Estimates from a network trained on simulations for materials that may not exist (not calculations):

| compound | space group | method | slope of Eg versus pressure [meV/GPa] |
|---|---|---|---|
| C26H10F2O4Pt2 | P-1 | ML-r2SCAN+rVV10 | -96 |
| SnBr4 | Cmmm | ML-r2SCAN+rVV10 | -168 |
| LiIn3(HSeO3)6(SeO3)2 | R-3 | ML-r2SCAN+U | 45 |
| La6Zr5Fe2TeC2O34 | R3 | ML-r2SCAN+U | -2 |
| MgSnMoO6 | P42nm | ML-r2SCAN meta-GGA | 5 |
| bismuth phosphate | I4122 | ML-r2SCAN+U | 39 |
| Y4Zr3SnO14 | R-3m | ML-r2SCAN meta-GGA | 1 |
| SiSe2S | P1 | ML-r2SCAN+rVV10 | -155 |
| Mg3Mn11Be2O16 | C2221 | ML-r2SCAN+U | 11 |
| RbPdF3 | Pm-3m | ML-r2SCAN meta-GGA | -7 |